* Pr4Cu3Bi8 (space group P-4m2, no. 115), vacancy-mediated bismuth self-diffusion, ion charge: 2, path: the easiest: ML-HSE06 on a learned potential's paths migration barrier 0.7 eV
* Ta14IrPd (space group P4/nbm, no. 125): ML-r²SCAN formation energy -0.2 eV/atom
* CsTaW6S14 (space group P-6): ML-r²SCAN formation energy -1.0 eV/atom
* Ac3InS6 (space group C2), temperature: 300: ML-r2SCAN+rVV10 mean lattice thermal conductivity with one isotope of each element at 300 K by the Boltzmann equation in r2SCAN 2.1 W/(m K)
* Nb(110) (Im-3m)/BaCu2S2(100) (Pnma) interface: ML-r2SCAN+rVV10 (remark: this method failed a lab check) work of separation 3.1 J/m²
* La2InBi4 (space group P-4m2, no. 115): ML-HSE06 estimated band gap 0.0 eV
* Y2RuTe2 (space group P-3m1), (10-10) surface: ML-RPBE adsorption energy of H by RPBE -0.5 eV
* Li4Al3Ge3O12I (space group P-43n, no. 218): ML-r²SCAN (remark: without LO-TO splitting) highest zone-center phonon frequency 923 cm-1
* BaAgScF6 (space group P-31c): ML-r²SCAN hole mass 24 m_e
* amorphous ZnO-In2O3-SiO2 (20.2 mol% SiO2 and 19 mol% In2O3, balance ZnO): ML-r2SCAN+rVV10 (remark: a learned potential made the glass) Young's modulus 93 GPa
* amorphous Si0.9Ca0.1O0.6N0.87: ML-r2SCAN with HSE06's shift (remark: a learned potential made the glass; this method failed a lab check) estimated Tauc gap 5.0 eV
* ML Bi2Te3/Y(0001): ML-r2SCAN+rVV10 with HSE06 band edges (remark: this method failed a lab check) electron barrier -0.7 eV
* Ba2Y4MgAl3Ga4 (space group R-3m, no. 166): ML-r²SCAN estimated band gap 0.0 eV
* Sc6BO6N3 (space group Cmcm, no. 63): ML-r²SCAN formation energy -3.0 eV/atom
* SbPO4 (antimony orthophosphate) (space group P-1, no. 2), oxygen-on-antimony antisite (O_Sb), in the growth limit that most favours this defect: ML-r2SCAN+rVV10 with HSE06 band edges (remark: further charges may be stable) formation energy with Fermi level in mid gap 2.3 eV
* Ni6ZnSn (space group Fm-3m, no. 225): ML-r²SCAN bulk modulus 187 GPa